- Ca2Cu3O6Ta (P6_3/mcm): ML-HSE06 predicted band-gap energy 3.49 eV
- LaO9P3(001) surface (P2_1/m): ML-r2SCAN E_vac − E_VBM 7.85 eV
- Tl2SiCl6 (Fm-3m): ML-HSE06 high-frequency dielectric constant ε∞ 3.57
- Ge2SnTe3 (Cm): ML-r²SCAN+rVV10 effective mass of electrons 0.176 mₑ
- Ca2Zn2As3 (C2/m): ML-HSE06 predicted band-gap energy 0.71 eV
- BaHo2O5Pd (P4/mbm): ML-r2SCAN effective mass of electrons 4.7 mₑ
- Li4MnS7Si2(010) surface (Cc): ML-r2SCAN E_surf 0.52 J/m^2
- amorphous Ti-Y (44 at.% Y, balance Ti): ML-r2SCAN (remark: a learned potential made the glass) formation energy 0.22 eV/atom
- Ir (001)/cubic perovskite-structured KMgF3 (110): ML-r²SCAN+rVV10 with HSE06 band edges barrier height ΦBn 4.10 eV
- Ag2Ga2InZn3 (C2/m): ML-r2SCAN shear modulus 18.1 GPa
- amorphous Te-Ge-Se (29 at.% Ge and 29 at.% Se, balance Te): ML-r²SCAN+rVV10 (remark: a learned potential made the glass) modulus of elasticity in tension 18.6 GPa
- MoO4Y (Cmmm): ML-r²SCAN+U and HSE06 static k value 51.1
- CaMgSn2O6 (R-3): ML-HSE06 predicted band-gap energy 4.69 eV
- AuCs2In4LuS8 (P1): ML-r2SCAN high-frequency dielectric constant ε∞ (r2SCAN) 5.00
- Mo2O8Zr (C2/m): ML-optB86b-vdW heat of formation -2.46 eV/atom
- LaRu4Si6 (P321): ML-r2SCAN predicted band-gap energy 0.00 eV